Estimated by a model fitted to DFT

crystal	case	method	remark	transition level above valence band (0/-1) [eV]
beta-Si3N4	substitutional Ba on the Si site next to substitutional S on the N site	estimated DFT-HSE06	shallow levels aren't counted	1.97